Surrogate-model predictions

We ran estimated HSE06 on Ga occupying one C site and In substituting for Si side by side in zinc-blende SiC and found that its binding energy of the +2 complex is 1.44 eV.
We ran estimated HSE06 on the Sn_Al-Ti_Al complex in θ-Al2O3 and found that its binding energy of the pair in charge state 0 is 0.4 eV.
When the nearest-neighbour pair of P at a site normally held by Y and the Be-on-Y substitution in cubic Y2O3 in Ia-3 is calculated with ML-predicted HSE06, the binding energy of the complex formed via Be_Y(-1) + P_Y(0) → Be_Y–P_Y(-1) is 0.84 eV.
When chlorine at an oxygen site next to a Sc_Zn substitution in wurtzite ZnO is calculated with ML-predicted HSE06, the binding energy at E_F = the valence band's top is -0.75 eV.